Machine-learning estimates, not calculations

PrHg(111) [Pm-3m]/WC(10-10) [P-6m2] stack
functional: ML-estimated r2SCAN+rVV10
interfacial work of separation: 2.88 J/m^2

NaCl(110) [Fm-3m]/Ca3WO6(010) [P2_1/c] stack
functional: ML-estimated r2SCAN+rVV10
interfacial work of separation: 0.91 J/m^2

HfSiS(001) [P4/nmm]/Sb2S3(100) [Pnma] stack
functional: ML-estimated r2SCAN+rVV10
remark: this method failed a lab check: work of separation
interfacial work of separation: 0.31 J/m^2

P4/mmm MnPt(101) on R-3m NaLuS2(0001)
functional: ML-estimated r2SCAN+rVV10
remark: this method failed a lab check: work of separation
interfacial work of separation: 0.44 J/m^2

Al(100) [Fm-3m]/ZnIn2Te4(100) [I-4] stack
functional: ML-estimated r2SCAN+rVV10
remark: this method failed a lab check: work of separation
interfacial work of separation: 0.5 J/m^2

Mo2B(101) [I4/mcm]/Si3N4(10-10) [P6_3/m] stack
functional: ML-estimated r2SCAN+rVV10
remark: this method failed a lab check: work of separation
interfacial work of separation: 3.22 J/m^2

P63/mcm Hf5Al3N(10-11) on Fm-3m AcH2(110)
functional: ML-estimated r2SCAN+rVV10
interfacial work of separation: 1.55 J/m^2

HfB2(0001) [P6/mmm]/Sb2Te3(0001) [R-3m] stack
functional: ML-estimated r2SCAN+rVV10
remark: this method failed a lab check: work of separation
interfacial work of separation: 2.12 J/m^2

CuAl2(110) [I4/mcm]/OsP2(101) [Pnnm] stack
functional: ML-estimated r2SCAN+rVV10
remark: this method failed a lab check: work of separation
interfacial work of separation: 2.82 J/m^2

Y5Ge3(0001) [P6_3/mcm]/WN(0001) [P-6m2] stack
functional: ML-estimated r2SCAN+rVV10
interfacial work of separation: 4.52 J/m^2

Pd3Sn(110) [Pm-3m]/Mg2GeO4(110) [Fd-3m] stack
functional: ML-estimated r2SCAN+rVV10
remark: this method failed a lab check: work of separation
interfacial work of separation: 1.88 J/m^2

V-ended VB2(0001) covered by Mg(0001)
functional: ML-estimated r2SCAN+rVV10
remark: this method has passed no lab check, and failed one on pairs that react
interfacial work of separation: 2.87 J/m^2

Cu(110) [Fm-3m]/Mo3Si(110) [Pm-3n] stack
functional: ML-estimated r2SCAN+rVV10
interfacial work of separation: 4.29 J/m^2

Nb(110) [Im-3m]/BaPdS2(010) [Cmcm] stack
functional: ML-estimated r2SCAN+rVV10
remark: this method failed a lab check: work of separation
interfacial work of separation: 2.34 J/m^2

BaAg2(011) [Imma]/SrCuAs(10-10) [P6_3/mmc] stack
functional: ML-estimated r2SCAN+rVV10
remark: this method failed a lab check: work of separation
interfacial work of separation: 0.85 J/m^2

Co2MnGa(110) [Fm-3m]/IrGe4(10-11) [P3_121] stack
functional: ML-estimated r2SCAN+rVV10
interfacial work of separation: 2.73 J/m^2

MoP(10-10) [P-6m2]/SnF3(100) [Fm-3m] stack
functional: ML-estimated r2SCAN+rVV10
remark: this method failed a lab check: work of separation
interfacial work of separation: 0.48 J/m^2

Co2FeAl(100) [Fm-3m]/CuTe(001) [Pmmn] stack
functional: ML-estimated r2SCAN+rVV10
interfacial work of separation: 1.99 J/m^2

MoB2(10-11) [R-3m]/TaRu(101) [P4/mmm] stack
functional: ML-estimated r2SCAN+rVV10
interfacial work of separation: 5.5 J/m^2

TiB2(10-11) [P6/mmm]/RuAl2(001) [Fddd] stack
functional: ML-estimated r2SCAN+rVV10
remark: this method failed a lab check: work of separation
interfacial work of separation: 3.21 J/m^2

Sr3SnO(110) [Pm-3m]/SrBi2O4(100) [C2/m] stack
functional: ML-estimated r2SCAN+rVV10
remark: this method failed a lab check: work of separation
interfacial work of separation: 0.47 J/m^2

Bi(01-15) [R-3m]/SrAgP(0001) [P6_3/mmc] stack
functional: ML-estimated r2SCAN+rVV10
remark: this method failed a lab check: work of separation
interfacial work of separation: 1.14 J/m^2

Bi2Te2Se(0001) [R-3m]/TlBiS2(0001) [R-3m] stack
functional: ML-estimated r2SCAN+rVV10
interfacial work of separation: 0.26 J/m^2

HoMg(110) [Pm-3m]/Nb2GaC(10-10) [P6_3/mmc] stack
functional: ML-estimated r2SCAN+rVV10
interfacial work of separation: 2.25 J/m^2